* monolayer antimonene on Ni(111): ML-r2SCAN+rVV10 with HSE06 band edges (remark: this method failed a lab check) electron barrier 0.89 eV